| Crystal | Space group | Case | Functional | Remark | Donor level (1+/0) above E_v [eV] |
|---|---|---|---|---|---|
| monoclinic AlNbO4 (aluminum niobate) | C2/m | Re_Nb defect | ML-DD-RSH-CAM | further charges may be stable | 4.0 |
| cubic CaTe (calcium telluride) | Fm-3m | Fe_Ca defect | ML-r2SCAN with HSE06 band edges | further charges may be stable | 0.3 |
| monoclinic Ag2SSnTe3Zn | Cm | Sr_Ag defect | ML-hybrid DFT (HSE06) | further charges may be stable | 0.6 |
| cubic MgSc2Se4 (magnesium scandium selenide) | Fd-3m | Cu_Mg defect | ML-r2SCAN with HSE06 band edges | further charges may be stable | 0.2 |
| Ba6SrZr(BO3)6 | R-3 | N on O's site | ML-hybrid DFT (HSE06) | further charges may be stable | 0.8 |
| Nb2O5 | C2/c | Cr on Nb's site | ML-hybrid DFT (HSE06) | further charges may be stable | 1.3 |
| cubic AsCdRb | P2_13 | H_i defect | ML-hybrid DFT (HSE06) | further charges may be stable | 0.7 |
| tetragonal GeIn2Te | I-42d | Ce_In defect | ML-r2SCAN+rVV10 with HSE06 band edges | further charges may be stable | 0.2 |
| KSrYS3 | C2/m | Mg on Sr's site | ML-r2SCAN with HSE06 band edges | further charges may be stable | 0.2 |
| MgO2 | Pa-3 | Br on O's site | ML-r2SCAN with HSE06 band edges | further charges may be stable | 2.3 |
| Li2CdZn3Ga2S8 | P1 | Au on Ga's site | ML-hybrid DFT (HSE06) | further charges may be stable | 0.5 |
| Sr3GeO | Pnma | F on O's site | ML-hybrid DFT (HSE06) | further charges may be stable | 0.7 |